{"compound": "amorphous SiO2/HfO2 with an oxide layer of 75% La and 25% Sc", "method": "ML-r2SCAN", "remark": "a learned potential made the glass; this method failed a lab check; the HfO2 is largely crystalline", "Vt shift [V]": -0.540}
{"compound": "Pt3Sn(111) on CuAlO2(01−12)", "method": "ML-r2SCAN+rVV10", "remark": "this method failed a lab check", "ideal work of separation [J/m2]": 1.11}
{"compound": "C14H20ClN", "space_group": "P21, no. 4", "method": "ML-r2SCAN+rVV10", "E_f [eV per atom]": -0.14}
{"compound": "GaAs0.9375P0.0625/InAs on GaAs(001)", "method": "ML-HSE06 with spin–orbit coupling", "remark": "this method failed a lab check", "ΔEv (first layer relative to the second layer) [eV]": -0.37}
{"compound": "a-Zr0.8Sr0.2O1.8–Si interface", "method": "ML-r2SCAN with hybrid band edges", "remark": "a learned potential made the glass; this method failed a lab check", "ΔEc (insulator relative to the semiconductor) [eV]": 1.36}
{"compound": "film of orthorhombic SrRuO3(101) on triclinic HfZrO4(001) [baddeleyite (001)]", "method": "ML-r2SCAN+rVV10 with HSE06 band edges", "remark": "this method failed a lab check", "n-type Schottky barrier [eV]": 2.31}
{"compound": "Ba9Nd3MnIn3 intermetallic", "space_group": "C2/c, no. 15", "method": "ML-r2SCAN", "rigidity modulus [GPa]": 9.6}
{"compound": "Mg4In5 intermetallic", "space_group": "I4/mmm, no. 139", "system": "neutral vacant magnesium site, Mg-rich regime", "method": "ML-r2SCAN", "formation energy E_f [eV]": 0.32}
{"compound": "Cr1 Sb1 Se3(101) surface", "space_group": "Pnma, no. 62", "system": "from the bulk band edges", "method": "ML-r2SCAN+rVV10", "valence band maximum below the vacuum level [eV]": 4.86}
{"compound": "GaV4S8", "space_group": "F-43m", "method": "ML-PBEsol", "resistivity ρ at 300 K [μΩ·cm]": 140}
{"compound": "Sr2Ni2Cu intermetallic", "space_group": "R-3m, no. 166", "method": "ML-r2SCAN+rVV10", "compression modulus [GPa]": 38.8}
{"compound": "BaAg3Ga intermetallic", "space_group": "Fmm2, no. 42", "method": "ML-r2SCAN", "rigidity modulus [GPa]": 13.4}